A fitted model's guesses for known or invented materials (not calculations):

1. Si0.71875Ge0.28125/Si0.8125Ge0.1875 on Si0.15625Ge0.84375(001): ML-HSE06 with spin–orbit coupling (remark: this method failed a lab check) VBO (Si0.71875Ge0.28125 relative to Si0.8125Ge0.1875) 0.04 eV
2. GaSb0.75As0.25–In0.25Ga0.75As0.375Sb0.625 heterointerface on InP(001): ML-HSE06 with spin–orbit coupling (remark: this method failed a lab check) VBO (GaAs0.25Sb0.75 relative to In0.25Ga0.75As0.375Sb0.625) 0.01 eV
3. In0.1875Ga0.8125Sb/AlAs0.3125Sb0.6875 on InAs(001): ML-HSE06 with spin–orbit coupling (remark: this method failed a lab check) VBO (In0.1875Ga0.8125Sb relative to AlAs0.3125Sb0.6875) 0.65 eV
4. In0.75Al0.25P0.75Sb0.25–Ga0.25In0.75As heterointerface on InP(001): ML-HSE06 with spin–orbit coupling (remark: this method failed a lab check) VBO (In0.75Al0.25P0.75Sb0.25 relative to In0.75Ga0.25As) -0.08 eV
5. Ga0.25In0.75P–In0.9375Al0.0625As0.3125P0.6875 heterointerface on GaP0.5Sb0.5(001): ML-HSE06 with spin–orbit coupling (remark: this method failed a lab check) VBO (In0.75Ga0.25P relative to In0.9375Al0.0625As0.3125P0.6875) -0.24 eV
6. Ge0.25Si0.75–Ge0.9375Si0.0625 heterointerface on Si0.5Ge0.5(001): ML-HSE06 with spin–orbit coupling (remark: this method failed a lab check) VBO (Si0.75Ge0.25 relative to Si0.0625Ge0.9375) -0.61 eV
7. Ge0.875Si0.125–Ge0.6875Si0.3125 heterointerface on Si(001): ML-HSE06 with spin–orbit coupling (remark: this method failed a lab check) VBO (Si0.125Ge0.875 relative to Si0.3125Ge0.6875) 0.20 eV
8. Ga0.75In0.25As–In0.875Al0.125As0.375P0.625 heterointerface on InP(001): ML-HSE06 with spin–orbit coupling (remark: this method failed a lab check) VBO (In0.25Ga0.75As relative to In0.875Al0.125As0.375P0.625) 0.39 eV
9. In0.25Al0.4375Ga0.3125N–Ga0.5Al0.5N heterointerface on AlN(0001): ML-HSE06 with spin–orbit coupling (remark: this method failed a lab check) VBO (In0.25Al0.4375Ga0.3125N relative to Al0.5Ga0.5N) 0.48 eV
10. GaAs0.6875Sb0.3125/GaAs0.8125P0.1875 on GaAs(001): ML-HSE06 with spin–orbit coupling (remark: this method failed a lab check) VBO (GaAs0.6875Sb0.3125 relative to GaAs0.8125P0.1875) 0.54 eV
11. ZnSe–Al0.25Ga0.75As0.8125P0.1875 heterointerface on InP(001): ML-HSE06 with spin–orbit coupling (remark: this method failed a lab check) VBO (ZnSe relative to Al0.25Ga0.75As0.8125P0.1875) -0.73 eV
12. In0.8125Ga0.1875As0.875Sb0.125–GaSb0.5As0.5 heterointerface on In0.75Al0.25P(001): ML-HSE06 with spin–orbit coupling (remark: this method failed a lab check) VBO (In0.8125Ga0.1875As0.875Sb0.125 relative to GaAs0.5Sb0.5) -0.10 eV
13. GaAs0.0625Sb0.9375/Al0.3125Ga0.6875Sb on In0.625Al0.375As(001): ML-HSE06 with spin–orbit coupling (remark: this method failed a lab check) VBO (GaAs0.0625Sb0.9375 relative to Al0.3125Ga0.6875Sb) 0.09 eV
14. Al0.125Ga0.875As0.75P0.25–MgS heterointerface on GaAs(110): ML-HSE06 with spin–orbit coupling (remark: this method failed a lab check) VBO (Al0.125Ga0.875As0.75P0.25 relative to MgS) 2.50 eV
15. ZnTe0.8125S0.1875–MgTe0.125Se0.875 heterointerface on InP(001): ML-HSE06 with spin–orbit coupling (remark: this method failed a lab check) VBO (ZnS0.1875Te0.8125 relative to MgSe0.875Te0.125) 1.27 eV
16. GaAs–Ga0.9375In0.0625Sb heterointerface on GaSb(001): ML-HSE06 with spin–orbit coupling (remark: this method failed a lab check) VBO (GaAs relative to In0.0625Ga0.9375Sb) -0.26 eV